These calculated values have been blurred a little, so none is exact

At the approximate HSE06 level, substitutional fluorine on the oxygen site adjacent to substitutional chlorine on the oxygen site (F_O–Cl_O) in corundum (aluminum oxide) shows an E_b for neutral pair from neutral constituents (energy released on pairing) of 2.55 eV. At the approximate HSE06 level, N on O's site next to Sn on Hf's site in monoclinic HfO2 [P21/c] (remark: the host may rearrange around N_O–Sn_Hf(+5); N_O(+5) may not be converged) shows an E_b for N_O⁵⁺ + Sn_Hf⁰ → (N_O–Sn_Hf)⁵⁺ (energy released on pairing) of -0.19 eV. According to approximate HSE06, the oxygen self-interstitial adjacent to the oxygen self-interstitial (Oᵢ–Oᵢ) in quartz (silica) [No. 154] (remark: O_i–O_i(-3) is lower with its parts further apart; O_i–O_i(-3) may not be converged) has an ε(2−/3−) − E_v of 7.22 eV.